Surrogate-model predictions

At the ML-estimated HSE06 level, a nearest-neighbor W_Hf–Ba_Hf pair in ordered Hf₀.₅Zr₀.₅O₂ (Pc) (an ordered alloy) shows a binding energy (positive if they attract) (Ba_Hf(-2) + W_Hf(-3) → Ba_Hf–W_Hf(-5)) of -0.53 eV.
According to estimated HSE06, As on Si's site next to interstitial vanadium (V, which isn't a vacancy) in diamond cubic Si (Fd-3m) has a binding energy (positive if they attract) (As_Si(+1) + vanadium_i(0) + e⁻ → As_Si–vanadium_i(0)) of 0.49 eV.
At the surrogate HSE06 level, a nearest-neighbor Na_Si–Hf_Si pair in quartz (silica) (P3₂21) shows a binding energy (positive if they attract) (Fermi level at the conduction band's bottom) of 0.23 eV.
According to surrogate HSE06, a nearest-neighbor Liᵢ–K_Ga pair in ZB gallium arsenide (remark: shallow levels aren't counted) has a transition level above valence band (0/-1) of 0.27 eV.
According to ML-estimated HSE06, a nearest-neighbor Gaᵢ–Zr_Zn pair in IGZO (P2/m) (an ordered alloy) (remark: shallow levels aren't counted) has a transition level below conduction band (+5/+3) of 1.03 eV.
At the surrogate HSE06 level, Si on Hf's site next to interstitial C in monoclinic HfO2 (P21/c) shows a binding energy (positive if they attract) (Si_Hf(0) + C_i(-2) → Si_Hf–C_i(-2)) of 2 eV.
At the estimated HSE06 level, a nearest-neighbor Sn_C–Be_Si pair in zincblende silicon carbide (remark: shallow levels aren't counted) shows a transition level above valence band (0/-1) of 1.65 eV.
According to surrogate HSE06, a nearest-neighbor C_Y–Al_Y pair in bixbyite yttrium oxide (remark: shallow levels aren't counted) has a transition level above valence band (+4/+3) of 0.12 eV.